Estimates, from a fitted model

Columns: ML-estimated band gap [eV]; ML-estimated bulk modulus [GPa]; ML-estimated polycrystalline shear modulus [GPa]; ML-estimated volume per atom [Å³ per atom]
Cu<sub>1.8</sub>Ag<sub>0.2</sub>ZnGeSe<sub>4</sub> 1.34 65 27 22.0
InSb<sub>0.95</sub>As<sub>0.05</sub> 0.16 47.3 22 33.8
V2NiO5 1.43 120 47 11.53
NaCdN 0.84 72 40 15.17
Ba<sub>0.17</sub>Ca<sub>1.83</sub>ZnWO<sub>6</sub> 3.62 142 64 11.93
Ca<sub>3</sub>As<sub>3</sub>ClO<sub>10</sub> 4.97 79 35 14.29
Sr<sub>2</sub>ScO<sub>3</sub>I 4.44 64 35 19.03
CeDyO3 2.83 144 64 14.96
BaP<sub>2</sub>V<sub>2</sub>O<sub>11</sub> (Cm) 2.42 59 38 13.08
Ba<sub>0.98</sub>Mn<sub>0.02</sub>Ta<sub>2</sub>O<sub>6</sub> 3.52 138 77 13.62
Fe2O2.8S0.2 1.45 147 45 10.70
V<sub>4</sub>SnS<sub>8</sub> 0.24 77 40 18.09
BiOsS 0.59 135 80 19.42
Li<sub>2</sub>CaSi<sub>0.7</sub>Ge<sub>0.3</sub>O<sub>4</sub> 6.62 94 56 10.60
Cd<sub>0.96</sub>Zn<sub>0.04</sub>Se 1.75 53 16 27.8
Rb<sub>3</sub>Ta<sub>0.99</sub>Nb<sub>0.01</sub>O<sub>8</sub> 4.29 32.1 13 16.74
CsCd2F5 6.05 46.5 20 17.12
Rb<sub>0.7</sub>Tl<sub>0.3</sub>IO<sub>3</sub> 3.69 25.3 13 18.79
Rb<sub>0.03</sub>K<sub>0.97</sub>SbS<sub>2</sub> 1.84 17.8 9 28.6
SrHgSn<sub>0.94</sub>Si<sub>0.06</sub>S<sub>4</sub> 2.72 37.6 18 25.7
RbAsSrO<sub>4</sub> 5.34 54 29 16.27
RbBi(PSe3)2 1.67 21.1 10 28.0
MoS1.69Se0.31 1.85 55 39 18.14
Tb4AlSbS9 2.22 66 32 21.9
CeBiSe2O (P4/nmm) 0.38 72 29 23.7
InP<sub>0.97</sub>Sb<sub>0.03</sub> (F-43m) 1.28 68 33 25.6
Cs1.99K0.01InAgBr6 2.34 25.5 11 33.7
Cu<sub>1.7</sub>Ag<sub>0.3</sub>ZnBaS<sub>4</sub> 1.81 60 27 21.1
Ni<sub>0.11</sub>Zn<sub>0.89</sub>S 2.74 74 30 19.27
Tl2Se0.5Te0.5Br6 2.07 18.8 7.8 32.4
La<sub>0.05</sub>Dy<sub>2.95</sub>CuGeSe<sub>7</sub> 1.82 63 30 23.1
Cd<sub>0.77</sub>Be<sub>0.23</sub>As<sub>2</sub> 1.08 55 26 23.7